Learned estimates of DFT results for known or invented materials

* silicon tantalum oxynitride glass (Ta/(Si+Ta) = 0.18, N/(N+O) = 0.14): ML-r2SCAN+rVV10 (remark: a learned potential made the glass) formation energy per atom -2.64 eV/atom
* hafnium lutetium oxynitride glass (Lu/(Hf+Lu) = 0.17, N/(N+O) = 0.44): ML-r2SCAN+rVV10 (remark: a learned potential made the glass) formation energy per atom -2.83 eV/atom
* amorphous Ta57Si43 oxide: ML-r2SCAN+rVV10 (remark: a learned potential made the glass) formation energy per atom -2.99 eV/atom
* non-crystalline Mo₀.₇₄Ta₀.₁₈Si₀.₀₈: ML-DFT-r2SCAN (remark: a learned potential made the glass) formation energy per atom 0.17 eV/atom
* amorphous Ge37Si36B27 oxide: ML-r2SCAN+rVV10 (remark: a learned potential made the glass) formation energy per atom -2.37 eV/atom
* In₀.₅₅Si₀.₂₆Zr₀.₁₉O₁.₇₂ glass: ML-r2SCAN+rVV10 (remark: a learned potential made the glass) formation energy per atom -2.49 eV/atom
* Nb₀.₇₁Zr₀.₁₇Ti₀.₁₂O₂.₃₅ glass: ML-r2SCAN+rVV10 (remark: a learned potential made the glass) formation energy per atom -3.02 eV/atom
* W₀.₂₁P₀.₂₇Te₀.₅₂ glass: ML-r2SCAN+rVV10 (remark: a learned potential made the glass) formation energy per atom -0.01 eV/atom
* Ni₀.₁₅Te₀.₃₂Se₀.₅₃ glass: ML-r2SCAN+rVV10 (remark: a learned potential made the glass) formation energy per atom -0.03 eV/atom
* Hf₀.₇₃Ba₀.₁₄Si₀.₁₃O₁.₈₆ glass: ML-r2SCAN+rVV10 (remark: a learned potential made the glass) formation energy per atom -3.59 eV/atom
* amorphous S65Zn18In17 oxide: ML-r2SCAN+rVV10 (remark: a learned potential made the glass) formation energy per atom -1.86 eV/atom
* As₀.₀₇Sb₀.₁₅Te₀.₁₇Se₀.₆₁ glass: ML-r2SCAN+rVV10 (remark: a learned potential made the glass) formation energy per atom -0.02 eV/atom